Estimates for ideal, clean interfaces

According to ML-estimated r2SCAN+rVV10, the ZrW2(100)/Ag2BaS2(0001) interface (remark: this method failed a lab check: work of separation) has a work of separation W_sep of 2.49 J m-2.
According to ML-estimated r2SCAN+rVV10, Fm-3m ThSe(100) on P6/mmm YB2(11-20) has a work of separation W_sep of 1.87 J m-2.